ML-r2SCAN+rVV10 predicts that rhombohedral Rb₃LiMgF₆ (rubidium lithium magnesium fluoride) (R3̄c) has an atomisation energy per atom of 4.27 eV per atom.
ML-r2SCAN+rVV10 gives hexagonal Mg₂Ni₃Si (magnesium nickel silicide) (P6₃/mmc) an atomisation energy per atom of 4.32 eV per atom.
ML-r2SCAN gives NbMnCoIr (Pmmm) an atomisation energy per atom of 5.73 eV per atom.
ML-r2SCAN gives tetragonal Si₄PdGe (P4/mmm) an atomisation energy per atom of 4.33 eV per atom.
ML-r2SCAN gives Sc4CeGe3 (P63/mmc) an atomisation energy per atom of 4.81 eV per atom.
ML-r2SCAN gives monoclinic PbHf(BSe₃)₂ (C2/c) an atomisation energy per atom of 4.33 eV per atom.
ML-r2SCAN predicts that tetragonal CaMo₂O₄ (calcium molybdenum oxide) (I4̄m2) has an atomisation energy per atom of 5.73 eV per atom.
ML-r2SCAN predicts that tetragonal Mg-Pd-Au compound MgPd₇Au₄ (P4/mmm) has an atomisation energy per atom of 3.91 eV per atom.
ML-r2SCAN predicts that CsTi9B12As6 (P-31m) has an atomisation energy per atom of 5.69 eV per atom.
ML-r2SCAN+rVV10 predicts that monoclinic Ga₂Se₂S (P2₁/c) has an atomisation energy per atom of 3.59 eV per atom.
ML-r2SCAN gives monoclinic Ti₂V₂C₃ (titanium vanadium carbide) (C2/m) an atomisation energy per atom of 6.78 eV per atom.
ML-r2SCAN+rVV10 predicts that RbBaLuH6 (P-6m2) has an atomisation energy per atom of 2.93 eV per atom.